Surrogate-model predictions

At the ML-predicted r²SCAN+rVV10 level, cubic YPtSb (110) with a cubic PrCd (110) overlayer (remark: this method failed a lab check: work of separation) shows a W_sep of 2 J/m².
According to ML-predicted r²SCAN+rVV10, V (110)/HfSi (111) (remark: this method has passed no lab check, and failed one on pairs that react) has a W_sep of 4.1 J/m².
According to ML-predicted r²SCAN+rVV10, R-3m Ba3V2O8(0001) on P3121 GeO2(10-10) has a W_sep of 0.6 J/m².
At the ML-predicted r²SCAN+rVV10 level, cubic Cs2TeBr6 (111) with a cubic CdF2 (111) overlayer shows a W_sep of 0.3 J/m².